Estimates, from a fitted model

Table. ML-estimated highest zone-centre phonon frequency [wavenumbers].
Cs2La2Ti3O10 865
Ca0.9Sr0.1MgO2 570
KAs3 316
Li2SeS3 441
CuCrPtSe4 282
EuVS4 454
Cr2Ga2C 602
CsVO2N2H4 2672
K2NaSc0.98Cr0.02F6 (Fm-3m) 528
Y0.999Al0.001VO4 889
C2H2Mg4O9 2981
CaSn(SiO3)3 1091
potassium hexachlororuthenate(IV) 346
CsTaZn3Cl12 398
CuSeAlN 712
Zn0.95Cu0.05O 576
Ti0.87Al0.13 301
Sn0.9Mg0.1 166
AsPSe2O 895
NaErTe2 158
Y2SI2O11 1077
SbCo2 273
NbTlSi3O9 1183
K2PtN2 1042